# Surrogate-model predictions

- rhombohedral magnesium titanium nitride (MgTi₄N₅) (R3̄m): ML-DFT-r2SCAN (remark: without LO-TO splitting) top optical phonon 652 cm-1
- triclinic F₆Hg₂Sb (P1̄): ML-r2SCAN+U (remark: without LO-TO splitting) top optical phonon 587 cm-1
- monoclinic Ge₄N₅Rb (P2₁/c): ML-DFT-r2SCAN (remark: without LO-TO splitting) top optical phonon 929 cm-1
- monoclinic calcium zirconium oxide (Ca₄Zr₄O₁₁) (Pm): ML-DFT-r2SCAN (remark: without LO-TO splitting) top optical phonon 736 cm-1